compound  symmetry  system  functional  remark  result
LaSc0.25Ga0.75O3/BaTi0.75Sn0.25O3 heterojunction on AgSb0.75Nb0.25O3(001)  -  -  an ML model of a dielectric-dependent hybrid + spin-orbit coupling  this method failed a lab check  valence band lineup (LaGa0.75Sc0.25O3 measured from BaSn0.25Ti0.75O3) 0.02 eV
Zn3TeSe2O4(100)  P21, #4  from the bulk band edges  ML-r2SCAN  -  E_vac − E_VBM 5.89 eV
ZnB4O7  Pnma  -  ML-r2SCAN  -  ion-clamped dielectric constant (r²SCAN) 3.11
PdS2 monolayer supported on WSi2(110)  -  -  ML-r2SCAN+rVV10  -  work of adhesion W_adh for rigid separation 1.85 J/m^2
crystalline HfVN2/a-ZrO2 interface  -  -  ML-r2SCAN  a learned potential made the glass; this method failed a lab check  effective work function (EWF) 3.51 eV
ZrS3 monolayer supported on WSi2(110)  -  -  ML-r2SCAN+rVV10 with HSE06 band edges  this method failed a lab check  n-type barrier height 0.10 eV
GaAs0.0625Sb0.9375/GaAs0.3125Sb0.6875 on ZnTe(110)  -  -  ML-HSE06 + spin-orbit coupling  this method failed a lab check  valence band lineup (GaAs0.0625Sb0.9375 measured from GaAs0.3125Sb0.6875) 0.07 eV
Pm-3m LaPd3(110) on P2/c InTaO4(110)  -  -  ML-r2SCAN+rVV10 with HSE06 band edges  this method failed a lab check  n-type barrier height 1.59 eV
cubic CaS(100) with a monoclinic MgWO4(110) overlayer  -  -  ML-r2SCAN+rVV10  this method failed a lab check  W_sep 0.55 J/m^2
amorphous As33Se50S17  -  -  ML-r2SCAN+D3  a learned potential made the glass  estimated band gap excluding tail states 1.73 eV
amorphous SiO2/HfO2 stack with an oxide layer whose cations are 75% lithium and 25% gallium  -  -  ML-r2SCAN  a learned potential made the glass; this method failed a lab check; the HfO2 is largely crystalline  ΔVt -0.702 V
Cs2Te8MoPtW2  P-1, #2  -  ML-r2SCAN+rVV10  -  estimated Eg 0.73 eV
Al0.125Ga0.875P0.625Sb0.375/ZnTe0.625Se0.375 heterojunction on ZnTe(001)  -  -  ML-HSE06 + spin-orbit coupling  this method failed a lab check  conduction band lineup (ZnSe0.375Te0.625 measured from Al0.125Ga0.875P0.625Sb0.375) 0.42 eV
Pb2HfZrO6  Cm  -  ML-DD-r2SCANH with spin-orbit coupling  -  estimated Eg 4.02 eV
Ta2Se/Ge(001) Schottky contact  -  -  ML-r2SCAN with HSE06 band edges  this method failed a lab check  n-type barrier height 0.54 eV
NdNiMg  Pnma, #62  -  ML-r2SCAN  4f levels left out  estimated Eg 0.00 eV
SrLa2Se4  Cmcm, #63  substitutional nitrogen on the selenium site (N_Se), in the growth that favours it most  ML-r2SCAN+rVV10 with HSE06 band edges  further charges may be stable  formation energy (EF = Eg/2) 2.12 eV
MgP2  P43212  O on P's site  ML-HSE06  further charges may be stable  charge-state transition level (1+/0) referenced to the VBM 1.09 eV
Ca  P6/mmm  dilute S solute  ML-r2SCAN  -  solution enthalpy referenced to the pure solute element -2.96 eV
Ca7La5Os4O24  P1, #1  -  ML-r2SCANh  -  static k value 20.2
SrIrO4  P-421c, #114  at 300 K  ML-r2SCAN  -  lattice thermal conductivity κl in the absence of isotopic disorder 1.81 W/(m K)
Pd3Pb3Te4(112)  I4/m, #87  -  ML-r2SCAN+rVV10  -  surface energy γ 0.57 J/m^2
V6Sn2N  P-3m1, #164  -  ML-r2SCAN  -  estimated Eg 0.00 eV
amorphous Si71Ta21Y8 oxide  -  -  ML-r2SCAN  a learned potential made the glass  estimated Eg including tail states 4.09 eV
a-Ge–Te–S (43 at.% Ge, 33 at.% Te and 24 at.% S)  -  -  ML-r2SCAN with HSE06's shift  a learned potential made the glass; this method failed a lab check  estimated optical band gap Eg from the Tauc plot 0.63 eV
NaLi2Mg12P6N3  Cm  -  ML-r2SCAN+rVV10  -  enthalpy of formation -0.81 eV/atom
As3S2(01-12)  R-3m, #166  -  ML-r2SCAN+rVV10  -  surface energy γ 0.22 J/m^2
Mo3Pd2N(210)  P4132, #213  -  ML-r2SCAN  -  E_vac − EF 4.29 eV
a-Al-Hf-Si-O-N (cation ratio Al:Hf:Si = 46:28:26, N/(N+O) = 0.1)  -  -  ML-r2SCAN with HSE06's shift  a learned potential made the glass; this method failed a lab check  estimated optical band gap Eg from the Tauc plot 5.14 eV
V6PtAl  Pm-3  -  ML-r2SCAN  -  Drude plasma energy ħΩ_p 2.49 eV
Rb16PbTi15O40  Cm, #8  -  ML-r2SCAN+U  -  enthalpy of formation -2.78 eV/atom
Zr3PbO8  Immm, #71  one lead and one zirconium atom with their lattice sites swapped, charge: 0  ML-r2SCAN  -  total energy change on exchanging the positions of two nearby atoms 0.15 eV